Se4Ta (P4/mcc, No. 124) / ML-r2SCAN meta-GGA / average volume per atom 22.7 Å³ per atom
Br3KZn (Cmcm, No. 63) / ML-r2SCAN meta-GGA / DOS effective mass m*_DOS (holes) 3.71 m₀
Au6Ba2Fe3In12La (Pnma, No. 62) / ML-r2SCAN meta-GGA / ε′(633 nm) -5.8
EuNaNbO5Rb (P4/nmm, No. 129) / ML-r2SCAN meta-GGA / vibrational contribution to the free energy at 200 K 40.1 meV atom⁻¹
SmHo3S6 (P21/m) / ML-r²SCAN shifted to the HSE06 gap / birefringence (λ = 589 nm) 0.035
AgS2Y (P41212, No. 92) / ML-r²SCAN shifted to the HSE06 gap / refractive index along the c axis at 589 nm 2.66
C8H12ScYIN4S2 (C2/m) / ML-r²SCAN + SOC / conduction-band spin splitting 0.0 meV
S5Sc2Th (Pm, No. 6) / ML-r2SCAN meta-GGA / largest gap in the vibrational density of states (VDOS) 0 cm⁻¹
bismutocolumbite (BiNbO4) / ML-r²SCAN shifted to the HSE06 gap / 589 nm refractive index 2.37
Ag3Sb2IrS6O24 (P-1) / ML-HSE06 hybrid DFT / optical index n 1.76
NaBi3F10 (P63) / ML-r²SCAN shifted to the HSE06 gap / ν_d 42.5
BaLa2O16ScV5 (C2, No. 5) / ML-r²SCAN+U / longitudinal sound velocity 6.30 km s⁻¹